BaBe$_2$AsP (Cc, monoclinic) by ML-r2SCAN → maximum longitudinal piezoelectric strain coefficient 4.7 pC/N
Ag2Al2TeSe3 (C2) by ML-r²SCAN+rVV10 and r²SCAN → maximum longitudinal piezoelectric strain coefficient 6.4 pC/N
rubidium tetraperoxoniobate (Rb$_3$Nb(O$_2$)$_4$) (I$\bar{4}$2m, tetragonal) by ML-r2SCAN → maximum longitudinal piezoelectric strain coefficient 9.3 pC/N
Zn$_3$S$_2$Se (Cc, monoclinic) by ML-r²SCAN+rVV10 and r²SCAN → maximum longitudinal piezoelectric strain coefficient 0.8 pC/N